# Estimates from a network trained on simulations for possibly hypothetical materials

Calculations on Ti2ON2 (I4/mmm) with ML-DFT (r2SCAN) yield a mean linear thermal expansion at 300 K of 4 ppm/K.